Calculated results with some random noise added

{"compound": "monoclinic ZrO2", "system": "Ca_Zr-La_Zr pair", "method": "approximate HSE06", "remark": "the host may rearrange around Ca_Zr–La_Zr(+2); the host may rearrange around Ca_Zr(0); the host may rearrange around La_Zr(+2)", "fixed-charge binding energy for Ca_Zr(0) + La_Zr(+2) → Ca_Zr–La_Zr(+2) [eV]": 0.93}
{"compound": "4H-SiC", "space_group": "P63mc", "system": "Si on the C site beside substitutional Si on the C sublattice", "method": "approximate HSE06", "E_B (neutral) [eV]": 0.3}
{"compound": "quartz-type GeO2", "system": "nearest-neighbour pair of substitutional Al on the Ge site and an extra H atom between lattice sites", "method": "approximate HSE06", "reaction energy gain for Al_Ge(-1) + H_i(+1) → Al_Ge–H_i(0) [eV]": 1.62}
{"compound": "wurtzite GaN", "space_group": "P63mc", "system": "Si_Ga-V_N complex", "method": "approximate HSE06", "neutral-state association energy [eV]": -0.3}
{"compound": "crystalline InGaZnO4, with Ga and Zn ordered in rows", "system": "Al in place of one Zn atom next to a Si_Ga substitution", "method": "approximate HSE06", "E_B (neutral) [eV]": -0.53}
{"compound": "zincite (ZnO)", "system": "Sn on the Zn sublattice in the first coordination shell of F on the O sublattice", "method": "approximate HSE06", "binding energy for F_O(+1) + Sn_Zn(+2) → F_O–Sn_Zn(+3) [eV]": -1.35}
{"compound": "β-Ga2O3", "system": "Ca at a site normally held by Ga with a single Zn atom replacing Ga as its nearest neighbour", "method": "approximate HSE06", "pair binding energy (Ca_Ga(0) + Zn_Ga(0) → Ca_Ga–Zn_Ga(0)) [eV]": 0.87}
{"compound": "α-Al2O3", "space_group": "R-3c", "system": "Mg occupying one Al site and Cu at an interstitial site on neighbouring sites", "method": "approximate HSE06", "remark": "Mg_Al–Cu_i(+2) can rearrange into a lower defect; Mg_Al–Cu_i can rearrange into a lower defect", "binding energy for Mg_Al(-1) + Cu_i(+3) → Mg_Al–Cu_i(+2) [eV]": 1.67}